ML estimates for possibly hypothetical materials:

When O vacancy migration in O8PoZr3 in P-1, no. 2 (ion charge: -2, path: the easiest) is calculated with ML-r2SCAN on a learned potential's paths, the diffusion barrier is 0.83 eV.
When Sb4Si2Sn in P-42m, no. 111 is calculated with ML-r²SCAN (remark: without LO-TO splitting), the maximum zone-center phonon frequency (no LO-TO splitting) is 345 1/cm.
When the (0001) facet of Ta3Zr2Sb3 (tantalum zirconium antimonide) in P63/mcm, no. 193 is calculated with ML-RPBE, the energy of oxygen adsorption with the revised Perdew–Burke–Ernzerhof (RPBE) functional is -2.24 eV.
When a-S-Te-Ge-Ga-As (26 at.% Te, 25 at.% Ge, 12 at.% Ga and 5 at.% As, balance S) is calculated with an ML model of a learned potential, the mass density is 4.31 g/cm³.
We ran ML-r2SCAN+rVV10 on Ge4KPd4Rh16S16 in P-6m2, no. 187 and found that its formation energy from the elements is -0.57 eV per atom.
When WNi4 on 4H-SiC(000-1) is calculated with ML-r2SCAN with HSE06 band edges (remark: this method failed a lab check), the Schottky barrier height for electrons is 1.33 eV.
We ran ML-r2SCAN+rVV10 on Im-3m Ta(100) on P4mm CaZrO3(100) (remark: this method failed a lab check) and found that its work of separation (WoS) is 2.07 J m⁻².
When intermetallic ZrNiSn in F-43m, no. 216 is calculated with ML-r2SCAN+rVV10, the lattice contribution to the thermal conductivity at 300 K (directional average, single isotope per element, r2SCAN + BTE) is 20.5 W m-1 K-1.
We ran ML-r²SCAN on Y2Rh2Si3 (yttrium rhodium silicide) in Cmcm, no. 63 and found that its plasma frequency is 2.70 eV.
We ran ML-r²SCAN on Ta5N6 in P63/mcm and found that its shear modulus μ is 180 GPa.
We ran ML-r²SCAN on Li2PdO3 (lithium palladium oxide) in P2/c, no. 13 and found that its incompressibility is 116 GPa.
When a-Si16.9Mg11.9Y9.9Al2.5O48.3N10.6 is calculated with ML-r2SCAN with HSE06's shift (remark: a learned potential made the glass; this method failed a lab check), the predicted Tauc gap energy E_T is 5.04 eV.